Machine-learning estimates, not calculations

Compound & Method & Remark & Work of separation [J/m^2] \\
\hline
YAlO₃(001)/UO₃(110) & ML-r2SCAN+rVV10 & - & 1.4 \\
CaPdF₆(011̄2)/AgGaS₂(103) & ML-r2SCAN+rVV10 & - & 0.5 \\
MoC(112̄0)/Pt(100) & ML-r2SCAN+rVV10 & - & 5.3 \\
Ca₃WO₆(010)/Ba₃As₂O₈(011̄2) & ML-r2SCAN+rVV10 & - & 1.3 \\
Fd-3m HfMo2(100) on P-4m2 Si3Ge(110) [diamond structure (100)] & ML-r2SCAN+rVV10 & this method failed a lab check: work of separation & 5.2 \\
LiGaO₂(010)/La(111) interface & ML-r2SCAN+rVV10 & this method failed a lab check: a work of adhesion's change between two substrates & 2.3 \\
Nb₃Ge(110)/ZnSnSb₂(110) & ML-r2SCAN+rVV10 & this method failed a lab check: work of separation & 2.9 \\
Cmcm ScGe2(010) on Pnma BaI2(001) & ML-r2SCAN+rVV10 & this method failed a lab check: work of separation & 0.6 \\
Pd(110)/HfGeO₄(001) & ML-r2SCAN+rVV10 & this method failed a lab check: work of separation & 1.1 \\
TaS₂(0001)/Ba₃P₄(010) & ML-r2SCAN+rVV10 & this method failed a lab check: work of separation & 1.1 \\
Al(111)/Ni₃C(011̄2) & ML-r2SCAN+rVV10 & - & 4.4 \\
HoTl(100)/BaCO₃(001) & ML-r2SCAN+rVV10 & this method failed a lab check: work of separation & 1.3 \\
Pna21 ZnGeN2(010) on R-3 MnTiO3(01-12) & ML-r2SCAN+rVV10 & - & 2.7 \\
Mo₂B(101)/AgMg(110) interface & ML-r2SCAN+rVV10 & this method has passed no lab check, and failed one on pairs that react & 2.8 \\
Im-3m Mo(111) on Fm-3m PbSe(111) & ML-r2SCAN+rVV10 & this method failed a lab check: work of separation & 2.3 \\
TaO₂(100)/ThNi₂(101̄1) & ML-r2SCAN+rVV10 & - & 1.7 \\